Surrogate-model predictions

CoPt(101) (P4/mmm) grown on YN(100) (Fm-3m); estimated r2SCAN+rVV10 (remark: this method failed a lab check: work of separation); work of separation 1.61 J/m²
F-43m BeTe(110) on P63/mmc WS2(0001); estimated r2SCAN+rVV10; work of separation 0.21 J/m²
Ta2GaC(0001) (P63/mmc) grown on BiVO4(110) (C2/c); estimated r2SCAN+rVV10 (remark: this method failed a lab check: work of separation); work of separation 2.85 J/m²
layered boron nitride-structured BN(0001) with a Cd(0001) overlayer; estimated r2SCAN+rVV10 (remark: this method failed its lab check); work of separation 0.29 J/m²